Machine-learning estimates

When F2ZrSn (#123) is calculated with ML-DFT-r2SCAN, the interband contribution to ε2 at 0.75 eV is 4.94.

When Y10Mg6Fe4PdRu (#46) is calculated with ML-DFT-r2SCAN, the interband contribution to ε2 at 0.75 eV is 48.9.

When Mg3Pd4Au (#65) is calculated with ML-DFT-r2SCAN, the interband contribution to ε2 at 0.75 eV is 33.4.

We ran ML-DFT-r2SCAN on YEu2Ag2 (#139) and found that its interband contribution to ε2 at 0.75 eV is 45.5.

We ran ML-DFT-r2SCAN on Ca5Mg5Mn2ZnPd2 (#187) and found that its interband contribution to ε2 at 0.75 eV is 56.

When Pd3Zn3In (P63/m) is calculated with ML-DFT-r2SCAN, the interband contribution to ε2 at 0.75 eV is 47.3.

We ran ML-DFT-r2SCAN on Cu4Ag2AuZn (R-3m) and found that its interband contribution to ε2 at 0.75 eV is 24.8.

We ran ML-DFT-r2SCAN on Zr6Ag5Sn (#10) and found that its interband contribution to ε2 at 0.75 eV is 55.

We ran ML-DFT-r2SCAN on In5Mg2 (#139) and found that its interband contribution to ε2 at 0.75 eV is 93.

We ran ML-DFT-r2SCAN on Mg2SeAg (P4/mmm) and found that its interband contribution to ε2 at 0.75 eV is 10.5.

We ran ML-DFT-r2SCAN on YZr2Sr (#123) and found that its interband contribution to ε2 at 0.75 eV is 40.5.

We ran ML-DFT-r2SCAN on Sc3CuC (#74) and found that its interband contribution to ε2 at 0.75 eV is 20.7.

When Ag4Pt2Sn (#12) is calculated with ML-DFT-r2SCAN, the interband contribution to ε2 at 0.75 eV is 41.5.

We ran ML-DFT-r2SCAN on Cu3SeS (#40) and found that its interband contribution to ε2 at 0.75 eV is 16.3.

We ran ML-DFT-r2SCAN on Ca2RuZnN (#123) and found that its interband contribution to ε2 at 0.75 eV is 27.9.

When Ni7AlP2 (#139) is calculated with ML-DFT-r2SCAN, the interband contribution to ε2 at 0.75 eV is 48.8.

We ran ML-r²SCAN+rVV10 on Zn3SnO (#221) and found that its interband contribution to ε2 at 0.75 eV is 25.8.

When Sr2PtIn3 (#194) is calculated with ML-DFT-r2SCAN, the interband contribution to ε2 at 0.75 eV is 33.8.

When TmPdH3 (Pm-3m) is calculated with ML-DFT-r2SCAN, the interband contribution to ε2 at 0.75 eV is 10.6.

When ScFe2Pd (#123) is calculated with ML-DFT-r2SCAN, the interband contribution to ε2 at 0.75 eV is 41.7.

We ran ML-r²SCAN+rVV10 on RhCs (#216) and found that its interband contribution to ε2 at 0.75 eV is 8.4.

When ScNbC2 (#166) is calculated with ML-DFT-r2SCAN, the interband contribution to ε2 at 0.75 eV is 31.2.

We ran ML-DFT-r2SCAN on Nb2CdCo3Ni3Ir (#8) and found that its interband contribution to ε2 at 0.75 eV is 52.

We ran ML-DFT-r2SCAN on Hf2ZnAl3 (#194) and found that its interband contribution to ε2 at 0.75 eV is 39.3.